{"compound": "Zr4ZnNi8Rh7", "space_group": "Pmmn", "method": "ML-r²SCAN", "ε2^inter(0.5 eV)": 78}
{"compound": "O8RhSbSi2", "space_group": "I4mm", "method": "ML-r²SCAN", "E_coh per atom [eV/atom]": 5.38}
{"compound": "BiNiS3", "space_group": "P-1", "method": "ML-r2SCAN+U", "rate of change of the band gap with pressure [meV/GPa]": -60}
{"compound": "AlInPt6", "space_group": "P4/mmm", "method": "ML-r²SCAN", "average interband ε₂ between 800 and 2500 nm": 24.8}